formula & functional & remark & electron barrier height [eV] \\
\hline
W2B/AlGaN2(0001) Schottky junction & ML-r²SCAN with HSE06 band edges & this method failed a lab check & 1.44 \\
LaPt5 on Si(111) & ML-r²SCAN with HSE06 band edges & this method failed a lab check & 0.68 \\
MoNi3/Si(110) Schottky junction & ML-r²SCAN with HSE06 band edges & this method failed a lab check & 0.54 \\
LaSn3/3C-SiC(001) Schottky junction & ML-r²SCAN with HSE06 band edges & this method failed a lab check & 0.37 \\
Zr5Te4/β-Ga2O3(010) Schottky junction & ML-r²SCAN with HSE06 band edges & this method failed a lab check & 0.11 \\
VNi2/SiGe(001) Schottky junction & ML-r²SCAN with HSE06 band edges & this method failed a lab check & 0.69 \\
CaGe/InAs(110) Schottky junction & ML-r²SCAN with HSE06 band edges & this method failed a lab check & -0.66 \\
ZrRuSi/AlN(0001) Schottky junction & ML-r²SCAN with HSE06 band edges & this method failed a lab check & 2.68 \\